Rough figures, taken from calculations and perturbed at random.

Approximate DFT-HSE06 predicts the complex binding energy for neutral pair from neutral constituents (positive = bound) for In<sub>Ga</sub>-Mg<sub>Ga</sub> in gallium arsenide to be 0.4 eV.
Here the complex binding energy for neutral pair from neutral constituents (positive = bound) for Fe<sub>Ga</sub>-Be<sub>i</sub> in gallium nitride is given by approximate DFT-HSE06 as about 2.0 eV.
At the approximate DFT-HSE06 level, the complex binding energy for neutral pair from neutral constituents (positive = bound) for F<sub>i</sub>-F<sub>i</sub> in bixbyite indium oxide (Ia-3, #206) (remark: F_i–F_i(0) can rearrange into a lower defect; F_i–F_i can rearrange into a lower defect; F_i can rearrange into a lower defect) is about 0.10 eV.
[approximate DFT-HSE06] The complex binding energy for neutral pair from neutral constituents (positive = bound) for Al<sub>Mg</sub>-Na<sub>Mg</sub> in magnesium oxide is about 6.7 eV.
The value we adopt for the approximate DFT-HSE06 complex binding energy for neutral pair from neutral constituents (positive = bound) of Hf<sub>Zr</sub>-Sc<sub>Zr</sub> in baddeleyite (zirconia) is about 0.23 eV.
The complex binding energy for neutral pair from neutral constituents (positive = bound) that approximate DFT-HSE06 assigns to C<sub>As</sub>-C<sub>As</sub> in CuAu-type In<sub>0.5</sub>Ga<sub>0.5</sub>As (ordered alloy structure) (remark: the host may rearrange around C_As–C_As(0)) is 1.20 eV.
For Al<sub>C</sub>-C<sub>i</sub> in cubic diamond (carbon), we find the approximate DFT-HSE06 complex binding energy for neutral pair from neutral constituents (positive = bound) to be 2.56 eV.
The predicted complex binding energy for neutral pair from neutral constituents (positive = bound) for Mg<sub>Zr</sub>-F<sub>i</sub> in baddeleyite (zirconia) (remark: Mg_Zr–F_i(-1) can rearrange into a lower defect; Mg_Zr–F_i can rearrange into a lower defect; the host may rearrange around F_i(0); F_i can rearrange into a lower defect), using approximate DFT-HSE06, is about 0.3 eV.
Evaluating the complex binding energy for neutral pair from neutral constituents (positive = bound) for S<sub>As</sub>-Si<sub>Ga</sub> in CuAu-I ordered In<sub>0.5</sub>Ga<sub>0.5</sub>As (P-4m2, #115, ordered alloy structure) with approximate DFT-HSE06 gives -0.65 eV.
The approximate DFT-HSE06 functional places the complex binding energy for neutral pair from neutral constituents (positive = bound) for F on O's site next to P on Si's site in Si2N2O (Cmc21) (remark: the host may rearrange around F_O(0)) at 4.67 eV.
The approximate DFT-HSE06 functional places the complex binding energy for neutral pair from neutral constituents (positive = bound) for As<sub>B</sub>-H<sub>i</sub> in zinc blende boron arsenide at about 1.39 eV.
Using approximate DFT-HSE06, we find that the complex binding energy for neutral pair from neutral constituents (positive = bound) for Al<sub>Zn</sub>-O<sub>i</sub> in monoclinic IGZO (P2/m, #10, ordered alloy structure) is 0.14 eV.
